Estimates for ideal, clean interfaces

| Crystal | Functional | Remark | Result |
|---|---|---|---|
| SrSn(010) grown on AuZn(111) | ML-predicted r²SCAN+rVV10 | - | interface separation energy 1.47 J m⁻² |
| TaP(001) grown on Ca2Sn(100) | ML-predicted r²SCAN+rVV10 | this method failed a lab check: work of separation | interface separation energy 2.2 J m⁻² |
| WSi2(101) grown on BaNb4O6(001) | ML-predicted r²SCAN+rVV10 | - | interface separation energy 1.57 J m⁻² |
| Fm-3m Li2S(111) on P63mc InN(0001)B | ML-predicted r²SCAN+rVV10 | - | interface separation energy 1.37 J m⁻² |
| YPd3(100) grown on Rh(100) | ML-predicted r²SCAN+rVV10 | - | interface separation energy 4.05 J m⁻² |
| ZrN(100) grown on BiCuS2(001) | ML-predicted r²SCAN+rVV10 | this method failed a lab check: work of separation | interface separation energy 1.62 J m⁻² |
| TaGe2(10-10) grown on ScNi2(110) | ML-predicted r²SCAN+rVV10 | - | interface separation energy 4.13 J m⁻² |
| P63/mmc Nb2GaC(0001) on F-43m ZnTe(111)A | ML-predicted r²SCAN+rVV10 | this method failed a lab check: work of separation | interface separation energy 2.16 J m⁻² |
| MgF2(100) with an Au(111) overlayer | ML-predicted r²SCAN+rVV10 | this method failed a lab check: a work of adhesion's change between two substrates | work of interfacial separation per unit area 0.36 J m⁻² |
| PtGe2(110) grown on KErS2(10-14) | ML-predicted r²SCAN+rVV10 | this method failed a lab check: work of separation | interface separation energy 0.71 J m⁻² |
| TmAu(111) grown on LaPd3(111) | ML-predicted r²SCAN+rVV10 | - | interface separation energy 2.45 J m⁻² |
| Pd3S(001) grown on Cu3Au(100) | ML-predicted r²SCAN+rVV10 | - | interface separation energy 2.85 J m⁻² |
| Mn3Ga(001) grown on Rh2P(100) | ML-predicted r²SCAN+rVV10 | - | interface separation energy 5.32 J m⁻² |
| Ti4O5(101) grown on NiSb(10-10) | ML-predicted r²SCAN+rVV10 | - | interface separation energy 2.43 J m⁻² |
| Hf2S(10-10) grown on CrI3(0001) | ML-predicted r²SCAN+rVV10 | this method failed a lab check: work of separation | interface separation energy 0.72 J m⁻² |
| Pm-3m Ni3Si(110) on Fm-3m NaBr(110) | ML-predicted r²SCAN+rVV10 | this method failed a lab check: work of separation | interface separation energy 0.99 J m⁻² |
| Fm-3m HfB12(100) on Pm-3n Nb3Sn(100) | ML-predicted r²SCAN+rVV10 | - | interface separation energy 5.02 J m⁻² |
| NiSb2(101) grown on NdHg(111) | ML-predicted r²SCAN+rVV10 | - | interface separation energy 2.06 J m⁻² |
| HfB12(110) grown on Ag(100) | ML-predicted r²SCAN+rVV10 | - | interface separation energy 2.46 J m⁻² |
| HoTl(110) grown on CaTiO3(010) | ML-predicted r²SCAN+rVV10 | this method failed a lab check: work of separation | interface separation energy 2.31 J m⁻² |
| Mo(110) grown on TmTl(110) | ML-predicted r²SCAN+rVV10 | - | interface separation energy 3.08 J m⁻² |
| I4/mcm Ta2B(001) on Pm-3m TbHg(100) | ML-predicted r²SCAN+rVV10 | - | interface separation energy 3.52 J m⁻² |
| cubic La(100) grown on Th(111) | ML-predicted r²SCAN+rVV10 | - | interface separation energy 1.95 J m⁻² |
| Ti-terminated Ti2SnC(0001) with a Pt(001) overlayer | ML-predicted r²SCAN+rVV10 | this method has passed no lab check, and failed one on pairs that react | work of interfacial separation per unit area 6.58 J m⁻² |
| TaB(111) grown on Cu2HgSiTe4(001) | ML-predicted r²SCAN+rVV10 | this method failed a lab check: work of separation | interface separation energy 1.79 J m⁻² |
| TbAs(100) grown on NbAu2(10-11) | ML-predicted r²SCAN+rVV10 | - | interface separation energy 2.03 J m⁻² |
| PtSn(10-10) grown on Zr5Si3(10-10) | ML-predicted r²SCAN+rVV10 | - | interface separation energy 3.01 J m⁻² |
| Hf2Si(101) grown on Mg(0001) | ML-predicted r²SCAN+rVV10 | - | interface separation energy 1.93 J m⁻² |
| Cu(111) grown on PbS(111) | ML-predicted r²SCAN+rVV10 | this method failed a lab check: work of separation | interface separation energy 0.73 J m⁻² |
| Fm-3m TiN(100) on I4/mmm SnF4(001) | ML-predicted r²SCAN+rVV10 | this method failed a lab check: work of separation | interface separation energy 1.14 J m⁻² |
| Zr3AlN(001) grown on Bi2O2Se(103) | ML-predicted r²SCAN+rVV10 | this method failed a lab check: work of separation | interface separation energy 2.8 J m⁻² |
| NdPt2(110) grown on Hf(10-10) | ML-predicted r²SCAN+rVV10 | - | interface separation energy 4.12 J m⁻² |